monolayer SnSe2 on Pt(110)
functional: ML-r2SCAN+rVV10
unrelaxed interfacial cleavage energy: 2.59 J/m2

monolayer phosphorene on Os(0001)
functional: ML-r2SCAN+rVV10
unrelaxed interfacial cleavage energy: 3.72 J/m2

monolayer Bi2Te3 on In(001)
functional: ML-r2SCAN+rVV10
unrelaxed interfacial cleavage energy: 0.42 J/m2

monolayer PtS2 on NbS2
functional: ML-r2SCAN+rVV10
unrelaxed interfacial cleavage energy: 0.29 J/m2

Ni(111)–single-layer MoTe2 interface
functional: ML-r2SCAN+rVV10
unrelaxed interfacial cleavage energy: 1.37 J/m2

monolayer PdS2 on ZrTe2
functional: ML-r2SCAN+rVV10
unrelaxed interfacial cleavage energy: 0.26 J/m2

monolayer SnS2 on Zn(0001)
functional: ML-r2SCAN+rVV10
unrelaxed interfacial cleavage energy: 0.52 J/m2

Td-WTe2–single-layer Bi2Te3 interface
functional: ML-r2SCAN+rVV10
unrelaxed interfacial cleavage energy: 0.25 J/m2

ZrSiS–single-layer WSi2N4 interface
functional: ML-r2SCAN+rVV10
unrelaxed interfacial cleavage energy: 0.32 J/m2

NiSi2(110)–single-layer GeSe interface
functional: ML-r2SCAN+rVV10
unrelaxed interfacial cleavage energy: 0.72 J/m2

monolayer ZrSe2 on CoSi2(110)
functional: ML-r2SCAN+rVV10
unrelaxed interfacial cleavage energy: 0.76 J/m2

CuZn(110)–single-layer BiOI interface
functional: ML-r2SCAN+rVV10
unrelaxed interfacial cleavage energy: 0.34 J/m2